ML-r2SCAN+rVV10 gives Sr2TaO4 (space group I4/mmm) an elastic shear modulus of 68 GPa. ML-r2SCAN+rVV10 gives Y8HfTe5Se3N2 (space group C2/m) a predicted band gap Eg of 0.00 eV. ML-PBEsol+U predicts that K5MnZrIrO5F6 (space group P4) has a high-frequency dielectric constant of 3.86. ML-r²SCAN predicts that F in Ta at 400 K has an intergranular segregation free energy of -1.49 eV. ML-r2SCAN+rVV10 predicts that GeB2Cl8 (space group C2/c) has an enthalpy of formation of -1.10 eV/atom. ML-r2SCAN and r2SCAN+rVV10 gives CsLuS2 (space group P6_3/mmc) a high-frequency dielectric constant of 4.75. ML-r²SCAN predicts that In6AgAl (space group I4/mmm) has an enthalpy of formation of 0.08 eV/atom. ML-r2SCAN+rVV10 with HSE06 band edges predicts that I-42d CuInSe2(101) covered by Fm-3m NaCl(100) has a VBO (NaCl relative to CuInSe2) of -2.65 eV. ML-r²SCAN gives PdGa2Te4 (space group I4/m) a hole effective mass mp* of 0.66 m_e. ML-r2SCAN with HSE06 band edges gives ZrRu2 on top of H-terminated diamond(001) (remark: this method failed a lab check) an electron barrier height of 3.66 eV. ML-r2SCAN+rVV10 predicts that Cs3La2P3S12 (space group Cm) has an enthalpy of formation of -1.33 eV/atom. ML-r²SCAN predicts that La7Hf2Cu10Sn3Pd12 (space group P1) has a predicted band gap Eg of 0.00 eV. ML-r²SCAN gives NbN on top of c-BN(110) an areal energy density of the interface of 2.69 J/m^2. ML-r2SCAN+rVV10 with HSE06 band edges gives a Mg dopant on an Al site in ordered In0.5Al0.5Sb (space group I-42d) (remark: further charges may be stable) a (0/-) acceptor level above the valence band of 0.02 eV. ML-r2SCAN+rVV10 with HSE06 band edges predicts that R-3m RbLaSe2(10-14) covered by P-3m1 ZrS2(0001) has a VBO (ZrS2 relative to RbLaSe2) of -1.12 eV. ML-r²SCAN predicts that LiNbSe2 (space group P63/mmc) has a conduction-band effective mass of 0.61 m_e. ML-r2SCAN+rVV10 gives a neutral In vacancy defect in InSbSeS2 (space group Pnma) (in the indium-rich limit) a defect formation energy of 3.84 eV. ML-r2SCAN+rVV10 with HSE06 band edges predicts that Ce(001) on a LiAlO2(100) substrate has an electron barrier height of 1.33 eV. ML-r²SCAN gives a Pa2PuO6(10-11) slab (space group P-3m1) a specific surface energy of 1.14 J/m^2. ML-r²SCAN gives Sr2TeBr2 (space group P-3m1) an electronic part of the relative permittivity at the r²SCAN level of 3.75. ML-r2SCAN+U predicts that a neutral Ca vacancy defect in Ca3Fe2S7 (space group Cmc2_1) (in the calcium-rich limit) has a defect formation energy of 5.96 eV. ML-r²SCAN gives YbPdSn2 (space group Cmcm) a bulk modulus B0 of 74 GPa. ML-r2SCAN+rVV10 with HSE06 band edges predicts that P42/mnm ZnF2(110) on I-42d CuInSe2(110) has a VBO (ZnF2 relative to CuInSe2) of -4.27 eV. ML-r2SCAN+rVV10 with HSE06 band edges predicts that an In vacancy defect in ordered In0.5Ga0.5As (space group P-4m2) (defect formation energy minimized over growth conditions) (remark: further charges may be stable) has an E_form (EF at midgap) of 2.47 eV. ML-r2SCAN+rVV10 gives C30H30CoN4O10 (space group P-1) a conduction-band effective mass of 8.0 m_e. ML-r2SCAN+rVV10 predicts that a NbC(100) contact to GaS monolayer has an unrelaxed work of separation W_sep of 0.63 J/m^2. ML-r²SCAN predicts that Ti4Mo2N3P3 (space group C2/c) has a predicted band gap Eg of 0.00 eV. ML-r2SCAN+rVV10 predicts that amorphous C71Hf25Zn4 oxide (remark: a learned potential made the glass) has an energy of formation from the elements of -2.60 eV/atom. ML-r2SCAN and r2SCAN+rVV10 gives Ca2PO3F9 (space group P4mm) a high-frequency dielectric constant of 1.96. ML-r2SCAN with HSE06's shift gives amorphous Al54Ba38Ni8 oxide (remark: a learned potential made the glass; this method failed a lab check) a predicted optical gap E_opt from Tauc extrapolation of 4.67 eV. ML-r²SCAN predicts that Na6Dy8O12(O2)3 (space group P1) has a high-frequency dielectric constant of 3.40. ML-r²SCAN gives a neutral O vacancy in Ti8O5 (space group R-3m) (O-rich) a defect formation energy of 5.49 eV.